Rough figures, taken from calculations and perturbed at random.

Result for B for Ge in plane 4 (site 3, with 1 Ge and 3 Si as neighbours) at a contact of amorphous Ti0.50(Si,Ge)0.50 on Si0.5Ge0.5, sample 2, approximate r2SCAN (Ansatz, unrelaxed) level, Φ_Bn shift: about 0.64 eV.
Note on C substituting for N adjacent to Al substituting for Si in sinoite (disilicon dinitride oxide): lowest calculated energy vs. the NN pair (charge -2, separation 3.9 Å) with approximate r2SCAN is about -0.86 eV.
The short answer is that the approximate r2SCAN (Ansatz, unrelaxed) Φ_Bn shift for Al for Si in plane 4 (site 4, with 4 Si as neighbours) at a contact of amorphous Ti0.50Si0.50 on Si, sample 9 is about 0.54 eV.
The approximate r2SCAN+rVV10 with HSE06 band edges prediction for the valence band offset E_v(InSe) − E_v(CuInSe₂) of R3m InSe(0001) on I-42d CuInSe2(101) is about -0.2 eV.
Approximate r2SCAN puts the valence band offset E_v(Al₀.₅Ga₀.₅As) − E_v(GaAs) for the interface of Al0.5Ga0.5As on GaAs(001) at -0.24 eV.
The short answer is that the approximate r2SCAN+rVV10 with HSE06 band edges conduction band offset E_c(Sc₂Te₃) − E_c(SnF₄) for an orthorhombic scandium(III) telluride (001)/tetragonal tin(IV) fluoride (001) stack is 0.62 eV.
Note on As on Si's site next to Sc on Si's site in 4H-SiC (P63mc): binding energy of the complex (neutral defects, > 0 is attractive) with approximate HSE06 is 2.51 eV.
The predicted segregation energy from bulk Al₀.₅Ga₀.₅As for Be substituting for Al or Ga at the Al₀.₅Ga₀.₅As/GaAs(001) interface (sheet concentration of 0.78×10¹⁴ atoms/cm²), using approximate r2SCAN, is -0.17 eV.
In the case of a vacancy of Si next to interstitial Li in diamond cubic Si (Fd-3m) (remark: the atom fills the vacancy), the binding energy of the complex (neutral defects, > 0 is attractive) from approximate HSE06 is 1.8 eV.
Using approximate HSE06, we find that the metastable E(+1/0) - E_VBM for As substituting for Te adjacent to Ag substituting for Cd in cubic cadmium(II) telluride (remark: the host may rearrange around Ag_Cd–As_Te(0); a lower state of Ag_Cd–As_Te(+1) may be missing) is -0.4 eV.
Turning to Cd substituting for Al or Ga at the Al₀.₂₅Ga₀.₇₅N/GaN(0001) interface (sheet concentration of 2.85×10¹⁴ atoms/cm²), the approximate HSE06 segregation energy from bulk GaN amounts to about 0.0 eV.
The entry for Hᵢ migration in θ-aluminum(III) oxide (charge state +1) records the approximate r2SCAN migration barrier along [0 1 0] as about 0.51 eV.
In approximate r2SCAN, the segregation energy from bulk InP associated with Al in place of Ga or In at the interface of In0.5Ga0.5As on InP(001) (1.43×10¹⁴ per cm²) is -0.07 eV.
The table lists the approximate r2SCAN+rVV10 work of separation (WoS) for Ni(001) on ZrO2(100) (polar orthorhombic hafnia structure) (remark: this method failed a lab check: a work of adhesion's change between two substrates) as about 2.0 J/m2.
For a Σ5(310) grain boundary in Mo with O for its tight atom, the ΔE_seg per defect expected from approximate r2SCAN (Ansatz, on a learned potential's structure, grain ang: 16, mesh ang: 48, relaxed ang: 10) is about -2.63 eV.
The binding energy of the complex (neutral defects, > 0 is attractive) for La substituting for Zr adjacent to Al substituting for Zr in hafnium zirconate (HfZrO₄) (Pc, ordered alloy structure) (remark: the host may rearrange around Al_Zr–La_Zr(0)), according to approximate HSE06, is 1.52 eV.
Using approximate r2SCAN with HSE06 band edges, we find that the hole barrier height for an indium/Ga₂AsP(001) Schottky contact (remark: this method failed a lab check: a barrier's change between two contacts on one III–V crystal; this method failed a lab check: a barrier's change between two nitrides or other such compounds on Si or Ge) is -0.04 eV.
